According to ML-r²SCAN+U, ZnMnSn2O6 (space group R3) has an electron effective mass of 0.257 m0. At the ML-r²SCAN+rVV10 level, P63/mmc C(0001) on Pm-3m Ti3InN(100) (remark: this method failed a lab check) shows a work of separation of 1.03 J/m^2. At the ML-r²SCAN+U level, perovskite TmNiO3 (space group Pnma) shows a ΔHf of -2.57 eV atom⁻¹. At the ML-r²SCAN+rVV10 with HSE06 band edges level, a film of tetragonal ZnGeP2 (110) on orthorhombic Ag3PSe4 (010) shows a band offset VBM(film) − VBM(substrate) of 0.20 eV. At the ML-r²SCAN and r²SCAN+rVV10 level, BSbO3 (space group R-3) shows an ε(0) of 7.2. According to ML-DFT-r2SCAN, Ti8IrTaO20 (space group I-4) has a G-modulus of 74 GPa. At the ML-r²SCAN+rVV10 level, Ba2Li5CaScSe7 (space group P3m1) shows an estimated energy gap of 2.14 eV. At the ML-DFT-r2SCAN level, amorphous Ti–Nb–B alloy (66 at.% Ti, 11 at.% Nb and 23 at.% B) (remark: a learned potential made the glass) shows a density of 5.05 g/cm^3. At the ML-r²SCAN+rVV10 with HSE06 band edges level, Fm-3m TbAs(100) on P-3m1 Mg3Nb6O11(10-10), fit 2 (remark: this method failed a lab check; 4f levels left out) shows an electron injection barrier of 0.68 eV. At the ML-r²SCAN with HSE06 band edges level, v_Mg in Zn2MgSnSe4 (space group I-4) (defect formation energy minimized over growth conditions) (remark: further charges may be stable) shows a formation energy (EF = Eg/2) of 0.06 eV. According to ML-r²SCAN with HSE06 band edges, YPb2 in contact with ZnS (001) (remark: this method failed a lab check) has an electron injection barrier of 0.81 eV. According to ML-DFT-r2SCAN, Cs3Al15As11P (space group Pm) has a G-modulus of 31.3 GPa. At the ML-r²SCAN+rVV10 level, Mn2Bi6Rh4Se14S3 (space group P21/c) (T = 300 K) shows an isotopically pure lattice thermal conductivity of 1.16 W m-1 K-1. According to ML-r²SCAN with HSE06 band edges, NbGa3 in contact with Si (001) (remark: this method failed a lab check) has an electron injection barrier of 0.41 eV. According to ML-r²SCAN+rVV10, Cd2MgTe3(100) (space group Pc) (from the bulk band edges) has an ionization potential (IP) of 5.82 eV. At the ML-PBEsol + spin-orbit coupling level, HfV18Si2 (space group Pmn21) shows a room-temperature resistivity of 194 μΩ-cm. At the ML-r²SCAN+rVV10 level, Ba9Sr3Cu6Pd5Au7 (space group P-1) shows an estimated energy gap of 0.00 eV. According to ML-HSE06 + spin-orbit coupling, the AlP0.625As0.375/Ga0.125In0.875P heterojunction on a (001) InP substrate (remark: this method failed a lab check) has a band offset VBM(first layer) − VBM(second layer) of -0.07 eV. At the ML-DFT-r2SCAN level, the (110) surface of ZnGeSb2 (space group I-42d) shows a specific surface energy of 0.59 J/m^2. According to ML-r²SCAN+rVV10, amorphous lanthanum silicon aluminum oxynitride (La0.48Si0.48Al0.04O0.289N0.967) (remark: a learned potential made the glass) has a formation energy of -1.90 eV atom⁻¹. According to ML-DFT-r2SCAN, Y7Co3 (space group P21) has a ΔHf of -0.02 eV atom⁻¹. At the ML-r²SCAN+rVV10 level, Ag2GeS3 (space group Imm2) shows a compression modulus of 61 GPa. According to ML-DFT-r2SCAN, a neutral Sn vacancy in Ca3Cu2Sn3Ge5 (space group I41/amd) (Sn-rich) has a ΔEf of 0.39 eV. According to ML-DFT-r2SCAN, Sc5HfN4(100) (space group C2/m) has a vacuum work function of 2.76 eV. At the ML-r²SCAN+rVV10 with HSE06 band edges level, Os(0001) on BaO-ended BaSnO3(001) (cubic perovskite structure) shows an electron injection barrier of -0.06 eV. At the ML-DFT-r2SCAN level, YbNiGe2 (space group Cmcm) shows a G-modulus of 40.9 GPa. At the ML-r²SCAN+rVV10 level, a rhombohedral Al2O3 (0001)/RbCdF3 (110) [Pm-3m] stack (remark: this method failed a lab check) shows a work of separation of 1.47 J/m^2. At the ML-DFT-r2SCAN level, Fr2SrCu(NO2)6 (space group Fmmm) shows an electron effective mass of 7.3 m0. According to ML-DFT-HSE06, a-Ga–Ge–Si (3 at.% Ga, 43 at.% Ge and 54 at.% Si) (remark: a learned potential made the glass) has an estimated bandgap without tail states of 1.89 eV. At the ML-DFT-r2SCAN level, Rb2Te2 (space group P-62m) shows a ΔHf of -1.00 eV atom⁻¹. According to ML-DFT-r2SCAN, Ba5NiGe2 (space group Pbam) has an estimated energy gap of 0.00 eV. According to ML-DFT-HSE06, F_O in CdZrO3 (space group Pbcm) (remark: further charges may be stable) has a (0/+) CTL above the VBM of 4.11 eV.